Estimated by a model fitted to DFT

formula, functional, work of separation [J/m²]
F-43m AlSb(110) on Pnma GeS(001), ML-estimated r²SCAN+rVV10, 0.43